Estimates, from a fitted model

# ML-estimated total thermal conductivity [W/(cm K)]; ML-estimated temperature of fusion [K]; ML-estimated highest phonon frequency [cm⁻¹]
Cu3NbS2.58Se1.42 (P-43m) 0.0300 1338 417
CuAs2 0.127 863 268
BSbSN2 0.059 867 1437
ZrLaSb 0.077 2114 185
Ba3GaSb3 (P21/c) 0.0088 1340 185
HfBiSb 0.123 1472 168
YCuSb2 0.228 1385 183
SbCSeF11 0.0085 316 1277
Yb0.02MgSi0.25Ge0.75N2O0.03 0.112 1897 906
Pb0.56Sn0.44S 0.00498 1069 247
EuNi0.01S0.99 0.0335 2276 186
VAg3S1.4Se2.6 0.0055 956 429
Mn3Si2S6 0.0293 1317 581
Li2Ga2As3 0.0368 1154 370
DyAlS3 0.0138 1432 446
Sb2Se2.7O0.3 0.0075 803 362